ML-r²SCAN predicts that hexagonal La₂TiAl₆ in P6/mmm, no. 191 has a Pugh's ductility index (B/G) of 1.32.
ML-r2SCAN+U predicts that orthorhombic Zn₃Mo₂WO₁₂ in Pnnm, no. 58 has a κ_L,min of 1.00 W/(m·K).
ML-r²SCAN predicts that hexagonal Ca₂PdAgGe₂ in P6̄m2, no. 187 has an average acoustic velocity of 2.47 km/s.
ML-r2SCAN+rVV10 shifted to the HSE06 gap predicts that Mg5TeSeSO2 in Cm has a ν_d of 16.9.
ML-r²SCAN gives LaPdGa6 in P4/mmm an interband imaginary permittivity ε″ at 0.75 eV of 52.
ML-r²SCAN predicts that hexagonal Sc₆GeBi₂ in P6̄2m, no. 189 has a Debye temperature of 310 K.
ML-r2SCAN+rVV10 with HSE06 band edges gives N on O's site in Mg2O3 in R-3 (in the growth that favours it most) (remark: further charges may be stable) a defect formation energy at the valence band maximum (q = +1) of 2.28 eV.
ML-r2SCAN+rVV10 shifted to the HSE06 gap gives orthorhombic C₃H₇NO₇Pb in P2₁2₁2₁, no. 19 a long-wavelength Δn of 0.045.